A machine-learned model estimated all of the following values to approximate the stated functional; they are not calculations or measurements. Some random noise has been added.

For reference, the ML-estimated hybrid DFT (HSE06) binding energy (positive if they attract) (between neutral defects) for the Fᵢ-In_Zr complex in ZrSiO₄ (I4₁/amd) is 0.79 eV.
According to ML-estimated hybrid DFT (HSE06), the pairwise binding energy for a single palladium atom replacing W and the arsenic-on-Se substitution in adjacent positions in the ML WSe2 lattice (remark: all defects neutral) equals about 1.66 eV.
ML-estimated hybrid DFT (HSE06) | the Pd-S pair (Pd_i–S_i) in zinc-blende silicon carbide | complex binding energy (energy cost of separating the pair) for neutral defects | 2.4 eV
What does ML-estimated hybrid DFT (HSE06) give for the binding energy (positive if they attract) (between neutral defects) of the H–Ni complex (H_i–Ni_C) in cubic diamond (carbon)? about 3.7 eV.
Checked the ML-estimated hybrid DFT (HSE06) complex binding energy (energy cost of separating the pair) for neutral pair from neutral constituents for a hydrogen–vacancy defect pair (Hᵢ–v_O) in bromellite (BeO) and got about 3.9 eV.
For the association energy (neutral defects, positive if bound) of the Ga-Hf pair ($\mathrm{Ga_{Sc}}$–$\mathrm{Hf_{Sc}}$) in C-type scandium oxide, ML-estimated hybrid DFT (HSE06) yields about 0.9 eV.
Entry for a P dopant on a Hf site complexed with a N dopant on an O site (PHf–NO) in monoclinic HfO₂: ML-estimated hybrid DFT (HSE06) complex binding energy (neutral defects, energy released on pairing) = about 4.77 eV.
ML-estimated hybrid DFT (HSE06) puts the E_b (neutral pair from neutral constituents, energy released on pairing) for the O vacancy next to Sc at an interstitial site (V_O–Sc_i) in alpha-quartz SiO2 at 2.26 eV.
Within ML-estimated hybrid DFT (HSE06), the binding energy (positive if they attract) (between neutral defects) for the Fe–Al complex (Fe_i–Al_W) in tungstenite (tungsten disulfide) (P6_3/mmc, hexagonal) comes to 1.5 eV.
